Predictions of a model fitted to DFT for known or invented materials:

[ML-r2SCAN] triclinic Zr3Mg16HfAs16 (#2): bulk modulus (K) = 63 GPa